| compound | symmetry | functional | estimated E_gap [eV] |
|---|---|---|---|
| SnAg7MgTeS6 | P1, #1 | ML-hybrid DFT (HSE06) | 0.09 |
| Cu3K4Cs2F12 | C2/c, #15 | ML-hybrid DFT (HSE06) | 4.70 |
| Se2Br | Pnma | ML-hybrid DFT (HSE06) | 1.59 |
| VRb3Te4 | R32, #155 | ML-hybrid DFT (HSE06) | 1.36 |
| Na3HTe | Pnma | ML-hybrid DFT (HSE06) | 3.43 |
| LaHf2Cd3N6 | C2/m, #12 | ML-hybrid DFT (HSE06) | 0.00 |
| PtIr2Cu | P4/nmm, #129 | ML-hybrid DFT (HSE06) | 0.00 |
| ordered MgTe0.25Se0.75 | Pmn21, #31 | ML-GW (G₀W₀@r²SCAN) | 4.36 |
| Ag3BaF12 | Pm-3m, #221 | ML-hybrid DFT (HSE06) | 0.00 |
| Cd2MgS3 | Cc, #9 | ML-DD-RSH-CAM with spin-orbit coupling | 3.60 |
| KScMgCdSeS3 | R3m | ML-hybrid DFT (HSE06) | 2.46 |
| K2CsI3 | I4/mmm, #139 | ML-hybrid DFT (HSE06) | 4.87 |
| TaCrGa3RhO9 | P42nm | ML-hybrid DFT (HSE06) | 2.34 |
| AsCo9 | R3m, #160 | ML-HSE06+D3 | 0.00 |
| In2Si2S7 | C2/m, #12 | ML-DD-RSH-CAM with spin-orbit coupling | 2.90 |
| GeTe2 | Cm, #8 | ML-hybrid DFT (HSE06) | 0.63 |
| KBe2ScF8 | C2/m | ML-GW (G₀W₀@r²SCAN) | 11.26 |
| Bi2Cu(SeO3)4 | P21/c | ML-hybrid DFT (HSE06) | 3.86 |
| V2CoK2O7 | P2, #3 | ML-hybrid DFT (HSE06) | 3.60 |
| NCuBa2W4O16 | P2/c | ML-hybrid DFT (HSE06) | 2.41 |
| ordered Ti2MnAg2Se1.5S4.5 | P1, #1 | ML-hybrid DFT (HSE06) | 1.27 |
| Li3MoPSeO5 | P21/c | ML-DD-RSH-CAM with spin-orbit coupling | 3.48 |
| ordered Rb5ZrAs2.5P0.5 | P-4m2, #115 | ML-hybrid DFT (HSE06) | 1.46 |
| Ag2ZnNp2Ba2O9 | I4mm, #107 | ML-hybrid DFT (HSE06) | 2.57 |